Surrogate-model predictions

With surrogate r2SCAN+rVV10, we obtain for cubic Co2MnSi(110)/hexagonal WC(10-11) a work of separation (WoS) of 4.11 J m⁻². With surrogate r2SCAN+rVV10, we obtain for cubic Mo3Si(100)/α-V3S(110) a work of separation (WoS) of 3.73 J m⁻². Calculations on ε-Ni3N(10-11)/orthorhombic RuB2(001) with surrogate r2SCAN+rVV10 yield a work of separation (WoS) of 5.01 J m⁻². Calculations on tetragonal Ni3P(110)/orthorhombic Nb5B6(010) with surrogate r2SCAN+rVV10 yield a work of separation (WoS) of 4.11 J m⁻². With surrogate r2SCAN+rVV10, we obtain for the Ta(110)/PtCoO2(01−12) (delafossite structure) interface (remark: this method has passed no lab check, and failed one on pairs that react) an interfacial cleavage energy of 4.24 J m⁻². With surrogate r2SCAN+rVV10, we obtain for body-centered cubic Mo(110)/cubic YPt3(111) a work of separation (WoS) of 4.51 J m⁻². With surrogate r2SCAN+rVV10, we obtain for tetragonal Ti5Si4(001)/cubic FeRh(100) a work of separation (WoS) of 4.33 J m⁻². With surrogate r2SCAN+rVV10, we obtain for Fm-3m Al(110) on P6/mmm YCu5(10-10) a work of separation (WoS) of 2.54 J m⁻². Calculations on Cmcm ZrGe2(010) on Pm-3m NdZn(100) with surrogate r2SCAN+rVV10 yield a work of separation (WoS) of 3.32 J m⁻². Calculations on tetragonal KInTe2(211)/monoclinic ZnV2O6(001) with surrogate r2SCAN+rVV10 yield a work of separation (WoS) of 0.41 J m⁻². With surrogate r2SCAN+rVV10, we obtain for R-3c GaBO3(10-11) on Pbam Ca2SnO4(101) a work of separation (WoS) of 1.1 J m⁻². Calculations on Sn(100) on YB-ended YB2(11−21) (aluminium diboride structure) with surrogate r2SCAN+rVV10 (remark: this method has passed no lab check, and failed one on pairs that react) yield an interfacial cleavage energy of 1.66 J m⁻². With surrogate r2SCAN+rVV10, we obtain for tetragonal BaWO4(101)/tetragonal SrMoO4(001) a work of separation (WoS) of 0.54 J m⁻². Calculations on B2 TmTl(100)/B1 MgO(100) with surrogate r2SCAN+rVV10 (remark: this method failed a lab check: work of separation) yield a work of separation (WoS) of 0.83 J m⁻². Calculations on Pm-3m AuZn(111) on I4/mcm Cr5B3(001) with surrogate r2SCAN+rVV10 yield a work of separation (WoS) of 3.55 J m⁻². Calculations on hexagonal MoP(10-11)/orthorhombic Ir3Si4(100) with surrogate r2SCAN+rVV10 yield a work of separation (WoS) of 3.48 J m⁻². With surrogate r2SCAN+rVV10, we obtain for I41md TaAs(001) on F-43m AlP(100) (remark: this method failed a lab check: work of separation) a work of separation (WoS) of 3.24 J m⁻². Calculations on R32 Ni3Se2(01-12) on F-43m NiMnSb(111) with surrogate r2SCAN+rVV10 yield a work of separation (WoS) of 2.38 J m⁻². Calculations on orthorhombic PdGe(011)/A15 Nb3Au(100) with surrogate r2SCAN+rVV10 yield a work of separation (WoS) of 3.18 J m⁻². Calculations on orthorhombic FeB(210)/cubic MgS(100) with surrogate r2SCAN+rVV10 (remark: this method failed a lab check: work of separation) yield a work of separation (WoS) of 0.66 J m⁻². With surrogate r2SCAN+rVV10, we obtain for orthorhombic MoO3(100)/rhombohedral RbYS2(0001) a work of separation (WoS) of 0.52 J m⁻². Calculations on P4/nmm BaHI(001) on P-4m2 HgCdTe2(100) [zincblende (110)] with surrogate r2SCAN+rVV10 yield a work of separation (WoS) of 0.15 J m⁻². With surrogate r2SCAN+rVV10, we obtain for the Hf(0001)/B-ended YB2(0001) (aluminium diboride structure) interface (remark: this method has passed no lab check, and failed one on pairs that react) an interfacial cleavage energy of 7.56 J m⁻². Calculations on tetragonal CaO2(001)/SiO2(001) (I-42d) with surrogate r2SCAN+rVV10 yield a work of separation (WoS) of 1.2 J m⁻². With surrogate r2SCAN+rVV10, we obtain for tetragonal ZrS(001)/orthorhombic Sr2SnS4(100) (remark: this method failed a lab check: work of separation) a work of separation (WoS) of 0.42 J m⁻². Calculations on Pm-3m ErMg(111) on P-31m Ta2N(0001) with surrogate r2SCAN+rVV10 yield a work of separation (WoS) of 3.93 J m⁻². Calculations on tetragonal Nb5Si3(100)/tetragonal Mo5Si3(100) with surrogate r2SCAN+rVV10 yield a work of separation (WoS) of 5.92 J m⁻². Calculations on hexagonal NiAs(10-10)/orthorhombic In4Te3(010) with surrogate r2SCAN+rVV10 (remark: this method failed a lab check: work of separation) yield a work of separation (WoS) of 0.41 J m⁻². Calculations on MgCu2-type HfMo2(110)/monoclinic HfSe3(001) with surrogate r2SCAN+rVV10 (remark: this method failed a lab check: work of separation) yield a work of separation (WoS) of 2.44 J m⁻². Calculations on tetragonal BAsO4(100)/tetragonal BPO4(100) with surrogate r2SCAN+rVV10 yield a work of separation (WoS) of 1.56 J m⁻². With surrogate r2SCAN+rVV10, we obtain for tetragonal MgH2(110)/cubic FeSi(110) a work of separation (WoS) of 1.28 J m⁻². Calculations on the TiN(001)/WO3(001) (monoclinic tungsten trioxide structure) interface with surrogate r2SCAN+rVV10 (remark: this method failed a lab check: a work of adhesion's change between two substrates) yield an interfacial cleavage energy of 1.29 J m⁻².